Neural-network predictions for known or invented materials:

orthorhombic Hf₂Rh₂Si (Amm2, #38); ML-r2SCAN; unscreened plasma energy (minimum over polarisation directions): 2.25 eV
monoclinic Cd₆Mo₃Se₈S (Cm, #8); ML-r2SCAN; polaron-renormalised hole mass: 1.82 m₀
P63/mmc Er(0001) on P63mc AlN(11-20), fit 4; ML-r²SCAN+rVV10 with HSE06 band edges (remark: this method failed a lab check; 4f levels left out); Schottky barrier to the valence band: 3.39 eV
cubic Pd₆IrMg (Fm-3m, #225); ML-r2SCAN; optical dielectric constant (real part, 633 nm): -17.3
monoclinic Rb₂Sc₂HfS₆ (C2/m, #12); ML-r²SCAN+SOC; SOC-induced spin-splitting parameter α (conduction band): 0.0000 eV Å
rhombohedral InSe(0001) with a cubic RbBr(100) overlayer; ML-r²SCAN+rVV10; interface dipole potential: -0.22 eV
tetragonal ZrSc₆Si₁₀ (P4/nmm, #129); ML-r2SCAN; transverse sound velocity: 4.53 km s⁻¹
orthorhombic Y₂GaP (Cmcm, #63); ML-r²SCAN+rVV10; ε2 at 0.75 eV excluding the intraband (Drude) term: 10.7
Cr8Bi3BAs4 (C2/m); ML-r2SCAN; σ_abs/V for a small spherical nanoparticle in water at λ = 400–700 nm: 12.8 μm²/μm³
EuGd4MgTe8 (Pnma); ML-HSE06; predicted Eg (with SOC): 0.83 eV
orthorhombic InPdZn₂ (Pmmn, #59); ML-r2SCAN; total solar absorptance of an opaque surface: 29.3 %
monoclinic BiTlSe₃ (P2₁/m, #11); ML-HSE06; predicted Eg^dir (with SOC): 0.60 eV